Surrogate-model predictions (not calculations)

Task: estimate the ML-HSE06 hybrid DFT result for InTaO4 (indium orthotantalate) in Cmcm, No. 63 (remark: without LO-TO splitting).
Answer: highest Γ-point phonon frequency 929 cm^-1

Task: estimate the ML-r2SCAN+rVV10 result for Cs3GdSb4RhPb3 in P212121, No. 19 (remark: without LO-TO splitting).
Answer: highest Γ-point phonon frequency 191 cm^-1

Task: estimate the ML-r2SCAN meta-GGA result for Tl2InTaS5 in P1 (remark: without LO-TO splitting).
Answer: highest Γ-point phonon frequency 400 cm^-1

Q: What does ML-r2SCAN meta-GGA give for LaSbSiO6 in P21/m, No. 11 (remark: without LO-TO splitting)?
A: The highest Γ-point phonon frequency is 914 cm^-1.

Task: estimate the ML-r2SCAN meta-GGA result for AuAg3S2 in R-3m, No. 166 (remark: without LO-TO splitting).
Answer: highest Γ-point phonon frequency 376 cm^-1

Q: What does ML-r2SCAN+U give for CrGaLu2O6 in P21/c, No. 14 (remark: without LO-TO splitting)?
A: The highest Γ-point phonon frequency is 684 cm^-1.

Task: estimate the ML-r2SCAN meta-GGA result for NaZr2(SbO4)3 in R-3c (remark: without LO-TO splitting).
Answer: highest Γ-point phonon frequency 897 cm^-1

Task: estimate the ML-r2SCAN meta-GGA result for Ba4TbLuNb2O12 in I4/m (remark: without LO-TO splitting).
Answer: highest Γ-point phonon frequency 809 cm^-1

Task: estimate the ML-r2SCAN meta-GGA result for Na3MnCr3S8 in R-3m (remark: without LO-TO splitting).
Answer: highest Γ-point phonon frequency 344 cm^-1

Task: estimate the ML-r2SCAN+rVV10 result for AgSnAuSe3 in Cc (remark: without LO-TO splitting).
Answer: highest Γ-point phonon frequency 253 cm^-1

Q: What does ML-r2SCANh give for Zr3Si6GeN13 in Cmce, No. 64 (remark: without LO-TO splitting)?
A: The highest Γ-point phonon frequency is 1066 cm^-1.

Q: What does ML-r2SCAN+rVV10 give for YBaLiBr6 in P-31c, No. 163 (remark: without LO-TO splitting)?
A: The highest Γ-point phonon frequency is 248 cm^-1.

Task: estimate the ML-r2SCAN meta-GGA result for CsCuF6 in R-3, No. 148 (remark: without LO-TO splitting).
Answer: highest Γ-point phonon frequency 641 cm^-1

Q: What does ML-r2SCAN meta-GGA give for V3Cs2Sb3O16 in P1, No. 1 (remark: without LO-TO splitting)?
A: The highest Γ-point phonon frequency is 983 cm^-1.

Task: estimate the ML-r2SCAN meta-GGA result for In6TaZr3N6 in P-3m1, No. 164 (remark: without LO-TO splitting).
Answer: highest Γ-point phonon frequency 652 cm^-1

Task: estimate the ML-r2SCAN+rVV10 result for BaS3 in P-421m (remark: without LO-TO splitting).
Answer: highest Γ-point phonon frequency 471 cm^-1

Task: estimate the ML-r2SCAN+rVV10 result for Tm8Sr3BaTe16 in Pc, No. 7 (remark: without LO-TO splitting).
Answer: highest Γ-point phonon frequency 174 cm^-1

Q: What does ML-r2SCAN meta-GGA give for Al5Zn2S3F13 in P-3m1 (remark: without LO-TO splitting)?
A: The highest Γ-point phonon frequency is 778 cm^-1.

Task: estimate the ML-r2SCAN+rVV10 result for Zr3Cs6P2N6 in P4/m, No. 83 (remark: without LO-TO splitting).
Answer: highest Γ-point phonon frequency 1110 cm^-1

Q: What does ML-r2SCAN meta-GGA give for CH3O3PSn (tin(II) methylphosphonate) in P21/c, No. 14 (remark: without LO-TO splitting)?
A: The highest Γ-point phonon frequency is 3166 cm^-1.

Q: What does ML-HSEsol give for wurtzite-derived Mg2PN3 (remark: without LO-TO splitting)?
A: The highest Γ-point phonon frequency is 1053 cm^-1.

Task: estimate the ML-r2SCAN meta-GGA result for C8H12Br2O in P-1 (remark: without LO-TO splitting).
Answer: highest Γ-point phonon frequency 3183 cm^-1

Task: estimate the ML-r2SCAN+U result for YCu3Fe4O12 in Im-3 (remark: without LO-TO splitting).
Answer: highest Γ-point phonon frequency 615 cm^-1

Q: What does ML-r2SCAN+rVV10 give for AgGaGe9S17 in P-4m2, No. 115 (remark: without LO-TO splitting)?
A: The highest Γ-point phonon frequency is 416 cm^-1.

Task: estimate the ML-r2SCAN+U result for MoFeBa3O7 in I4mm, No. 107 (remark: without LO-TO splitting).
Answer: highest Γ-point phonon frequency 706 cm^-1

Task: estimate the ML-r2SCAN meta-GGA result for SrS2 (strontium disulfide) in I4/mcm, No. 140 (remark: without LO-TO splitting).
Answer: highest Γ-point phonon frequency 469 cm^-1

Task: estimate the ML-r2SCAN meta-GGA result for Hf2TiGa7N6Cl in Immm (remark: without LO-TO splitting).
Answer: highest Γ-point phonon frequency 704 cm^-1

Task: estimate the ML-r2SCAN meta-GGA result for kotoite-type trimagnesium diborate (remark: without LO-TO splitting).
Answer: highest Γ-point phonon frequency 1335 cm^-1

Task: estimate the ML-r2SCAN meta-GGA result for W3MoTl24O48 in P-1, No. 2 (remark: without LO-TO splitting).
Answer: highest Γ-point phonon frequency 783 cm^-1

Task: estimate the ML-r2SCAN meta-GGA result for RuLaCaSrO6 in Pc, No. 7 (remark: without LO-TO splitting).
Answer: highest Γ-point phonon frequency 712 cm^-1

Task: estimate the ML-r2SCAN+rVV10 result for YAuSe2 in I-42m, No. 121 (remark: without LO-TO splitting).
Answer: highest Γ-point phonon frequency 208 cm^-1

Q: What does ML-r2SCAN meta-GGA give for Mn8Pt4Ca in I4/mmm, No. 139 (remark: without LO-TO splitting)?
A: The highest Γ-point phonon frequency is 261 cm^-1.